# Properties predicted by machine learning for possibly hypothetical materials (not first-principles results)

Calculations on TiAl(101) on Mo-ended MoC(0001) (tungsten carbide structure) with ML-r2SCAN+rVV10 (remark: this method failed a lab check) yield a work of adhesion (capped at twice the metal surface energy) of 4.27 J/m^2.
Calculations on Pb(001) on Co-ended CoSi(111) (FeSi structure) with ML-r2SCAN+rVV10 (remark: this method failed a lab check) yield a work of adhesion (capped at twice the metal surface energy) of 0.93 J/m^2.
With ML-r2SCAN+rVV10, we obtain for the AgMg (110)–trigonal boria-structured B2O3 (01−11) interface (remark: this method failed a lab check) a work of adhesion (capped at twice the metal surface energy) of 0.385 J/m^2.
With ML-r2SCAN+rVV10, we obtain for Os(0001) on SrSnO3(001) (orthorhombic perovskite structure) (remark: this method failed a lab check) a work of adhesion (capped at twice the metal surface energy) of 2.24 J/m^2.